Neural-network predictions for possibly hypothetical materials (not simulated directly)

crystal & functional & remark & electron barrier from the first layer into the second [eV] \\
\hline
AlSb/GaAs on GaP(001) & ML-HSE06 + SOC & this method failed a lab check & 0.6 \\
interface of InGaSb (In content 43.75%) with InAlP (In content 75%) on a (001) In$_{0.625}$Al$_{0.375}$As substrate & ML-HSE06 + SOC & this method failed a lab check & 0.0 \\
interface of In$_{0.125}$Al$_{0.375}$Ga$_{0.5}$N with AlN on a (10$\bar{1}$0) GaN substrate & ML-HSE06 + SOC & this method failed a lab check & 1.2 \\
interface of Ge with In$_{0.625}$Al$_{0.25}$Ga$_{0.125}$As on a (001) Si$_{0.5}$Ge$_{0.5}$ substrate & ML-HSE06 + SOC & this method failed a lab check & -0.3 \\
interface of In$_{0.9375}$Al$_{0.0625}$As$_{0.5}$P$_{0.5}$ with AlGaAs (Al content 37.5%) on a (001) GaAs substrate & ML-HSE06 + SOC & this method failed a lab check & 0.6 \\
interface of AlAsSb (Sb content 75%) with In$_{0.1875}$Al$_{0.25}$Ga$_{0.5625}$As$_{0.3125}$Sb$_{0.6875}$ on a (001) InAs substrate & ML-HSE06 + SOC & this method failed a lab check & -0.4 \\
interface of GaAsSb (Sb content 68.75%) with InAlSb (In content 25%) on a (110) Cd$_{0.25}$Mg$_{0.75}$Se substrate & ML-HSE06 + SOC & this method failed a lab check & 0.4 \\
In0.4375Ga0.5625As0.9375Sb0.0625/In0.375Al0.625As on GaSb(001) & ML-HSE06 + SOC & this method failed a lab check & 0.7 \\
interface of In$_{0.1875}$Ga$_{0.8125}$As$_{0.0625}$Sb$_{0.9375}$ with InAlAs (In content 56.25%) on a (001) In$_{0.75}$Al$_{0.25}$As substrate & ML-HSE06 + SOC & this method failed a lab check & -0.3 \\
AlAs/Si0.25Ge0.71875Sn0.03125 on GaAs(110) & ML-HSE06 + SOC & this method failed a lab check & 0.0 \\
interface of InAs with In$_{0.125}$Al$_{0.875}$As$_{0.1875}$Sb$_{0.8125}$ on a (110) GaSb substrate & ML-HSE06 + SOC & this method failed a lab check & 1.4 \\
interface of GaPSb (Sb content 68.75%) with InAlP (In content 6.25%) on a (001) In$_{0.3125}$Ga$_{0.6875}$As substrate & ML-HSE06 + SOC & this method failed a lab check & -0.6 \\
AlN/In0.125Al0.1875Ga0.6875N on Al0.4375Ga0.5625N(0001) & ML-HSE06 + SOC & this method failed a lab check & -1.6 \\
interface of ZnCdSe (Zn content 56.25%) with MgS$_{0.1875}$Se$_{0.75}$Te$_{0.0625}$ on a (001) ZnSe$_{0.25}$Te$_{0.75}$ substrate & ML-HSE06 + SOC & this method failed a lab check & 0.9 \\
interface of GaSb with In$_{0.8125}$Ga$_{0.1875}$As$_{0.8125}$Sb$_{0.1875}$ on a (001) In$_{0.0625}$Ga$_{0.9375}$As substrate & ML-HSE06 + SOC & this method failed a lab check & -0.7 \\
interface of In$_{0.75}$Al$_{0.25}$As$_{0.1875}$P$_{0.8125}$ with InGaP (In content 87.5%) on a (001) In$_{0.5}$Al$_{0.5}$As substrate & ML-HSE06 + SOC & this method failed a lab check & -0.2 \\
interface of SiGe (Ge content 25%) with Si$_{0.1875}$Ge$_{0.6875}$Sn$_{0.125}$ on a (110) Ge$_{0.9}$Sn$_{0.1}$ substrate & ML-HSE06 + SOC & this method failed a lab check & 0.3 \\
interface of ZnMgSe (Zn content 18.75%) with AlAs on a (110) Cd$_{0.625}$Mg$_{0.375}$S substrate & ML-HSE06 + SOC & this method failed a lab check & 0.0 \\
interface of AlGaSb (Al content 18.75%) with In$_{0.75}$Al$_{0.25}$As$_{0.75}$Sb$_{0.25}$ on a (001) InP substrate & ML-HSE06 + SOC & this method failed a lab check & -0.7 \\
interface of AlGaSb (Al content 43.75%) with InAsP (P content 50%) on a (001) GaAs$_{0.5}$Sb$_{0.5}$ substrate & ML-HSE06 + SOC & this method failed a lab check & -0.8 \\
interface of ZnS$_{0.25}$Se$_{0.6875}$Te$_{0.0625}$ with In$_{0.125}$Ga$_{0.875}$As$_{0.6875}$Sb$_{0.3125}$ on a (001) InP substrate & ML-HSE06 + SOC & this method failed a lab check & -0.3 \\
interface of Hg$_{0.5}$Mg$_{0.5}$S$_{0.5625}$Se$_{0.4375}$ with MgSe on a (001) InP substrate & ML-HSE06 + SOC & this method failed a lab check & 1.3 \\
interface of AlAs with InGaP (In content 56.25%) on a (001) InP substrate & ML-HSE06 + SOC & this method failed a lab check & -0.2 \\
interface of GaPSb (Sb content 81.25%) with HgMgS (Hg content 43.75%) on a (001) InAs substrate & ML-HSE06 + SOC & this method failed a lab check & -0.4 \\